Values estimated by a neural network for known or invented materials (not simulated directly)

| crystal | symmetry | theory | shear modulus [GPa] |
|---|---|---|---|
| CaCo2Si2 | I4/mmm | ML-r²SCAN | 91 |
| monoclinic Ti$_{5}$Nb$_{6}$Al$_{3}$Fe$_{16}$Ru$_{6}$ | C2, monoclinic | ML-r²SCAN | 94 |
| orthorhombic Y$_{9}$Ti$_{9}$Al$_{14}$Cr$_{5}$ | Pmn2$_{1}$, orthorhombic | ML-r²SCAN | 55 |
| triclinic BaPdCl$_{6}$ | P1, triclinic | ML-r²SCAN | 8 |
| orthorhombic La$_{5}$Sb$_{4}$Te | Immm, orthorhombic | ML-r²SCAN | 33 |
| monoclinic TaTi$_{2}$VO$_{8}$ | P2/m, monoclinic | ML-r²SCAN+U | 102 |
| monoclinic BaY$_{5}$Mo$_{6}$W$_{3}$N$_{7}$ | C2/m, monoclinic | ML-r²SCAN | 89 |
| KCaH3 | R3c | ML-r²SCAN | 16 |
| AlCrMoPbO8 | Pbcn | ML-r²SCAN | 74 |
| monoclinic zinc silicate | C2, monoclinic | ML-r²SCAN | 39 |
| MnAs2O6 | C2/m | ML-r²SCAN+U | 74 |
| tetragonal Mg$_{12}$AsS$_{10}$Br | P-42m, tetragonal | ML-r²SCAN+rVV10 | 19 |
| monoclinic Cs$_{3}$Cu$_{5}$O$_{4}$ | P2$_{1}$/c, monoclinic | ML-r²SCAN+U | 7 |
| trigonal NaAgAl$_{2}$O$_{4}$ | P-3m1, trigonal | ML-r²SCAN | 75 |
| tetragonal Ca$_{3}$PbS$_{4}$ | I4/mmm, tetragonal | ML-r²SCAN+rVV10 | 39 |
| monoclinic Y$_{6}$Au$_{2}$C | P2$_{1}$/c, monoclinic | ML-r²SCAN | 29 |